| Formula | Symmetry | Theory | Bulk modulus [GPa] |
|---|---|---|---|
| ScRuSi2 | Pnma, No. 62 | ML-DFT (r2SCAN) | 155 |
| Rh3Au2In8 | P-4c2, No. 116 | ML-DFT (r2SCAN) | 101 |